a-As$_{31}$Sb$_{21}$Se$_{26}$Te$_{22}$ | an ML model of a learned potential | density 5.2 g/cm3
BiGa$_2$BO$_6$ (Pm) | ML-r2SCAN meta-GGA | ε$_{elec}$ from r2SCAN 4.1
Sr3Ti16Al3Re3O44 (P1) | ML-r2SCAN meta-GGA | conduction-band effective mass 20 m_e
hexagonal CaP(10$\bar{1}$0) with a cubic HfIr$_3$(110) overlayer, coincidence cell 2 | ML-r2SCAN+rVV10 (remark: this method failed a lab check) | ideal work of separation (W$_{sep}$) 3.4 J m⁻²
Mg$_2$CdZn$_2$S$_5$ (Cmc2$_1$), for T = 300 K | ML-r2SCAN meta-GGA | lattice thermal conductivity without isotope scattering 8 W m⁻¹ K⁻¹
GaAlSb$_2$ (P$\bar{4}$m2), migration of the Al vacancy, ion charge: 3, path: the easiest | ML-HSE06 on a learned potential's paths | migration barrier 1.8 eV
In$_2$TeSe$_2$ (I4$_1$md), for T = 300 K | ML-r2SCAN meta-GGA | lattice thermal conductivity without isotope scattering 1.2 W m⁻¹ K⁻¹
laurionite-type Ba(OH)Cl, (010) surface | ML-r2SCAN meta-GGA | γ$_{surf}$ 0.3 J m⁻²
β-Al$_{0.5}$In$_{0.25}$Ga$_{1.25}$O$_3$/β-(Al$_{0.75}$In$_{0.25}$)$_2$O$_3$ heterostructure, strained to β-In$_{0.25}$Ga$_{1.75}$O$_3$ (010) | an ML model of a dielectric-dependent hybrid + SOC (remark: this method failed a lab check) | VBO (first layer relative to the second layer) 0.3 eV
Ca$_{12}$Po$_2$TeSe$_3$S$_6$ (I$\bar{4}$2m), for T = 300 K | ML-r2SCAN+rVV10 | lattice thermal conductivity without isotope scattering 4 W m⁻¹ K⁻¹
Li$_4$CoCr$_3$O$_8$ (P2/m), Li–Cr antisite pair, charge: 0 | ML-r2SCAN+U | ΔE for site exchange of a nearby atom pair 1.3 eV
a-Si$_{0.61}$La$_{0.34}$Hf$_{0.05}$O$_{1.83}$ | ML-r2SCAN+rVV10 (remark: a learned potential made the glass) | ΔE$_{form}$ -3.3 eV atom⁻¹
rhombohedral Bi$_2$Te$_3$(0001) with a cubic InP(110) overlayer | ML-r2SCAN+rVV10 (remark: this method failed a lab check) | ideal work of separation (W$_{sep}$) 0.3 J m⁻²
NiSi$_2$(111)/SnSe$_2$ monolayer | ML-r2SCAN+rVV10 with HSE06 band edges (remark: this method failed a lab check) | n-type Schottky barrier 0.0 eV
Ca$_7$Al$_2$SnP$_8$ (Pmn2$_1$) | ML-r2SCAN meta-GGA | ε$_{elec}$ from r2SCAN 7.9
monoclinic LiTa$_3$O$_8$(010) with a tetragonal In(101) overlayer | ML-r2SCAN+rVV10 (remark: this method failed a lab check) | ideal work of separation (W$_{sep}$) 0.5 J m⁻²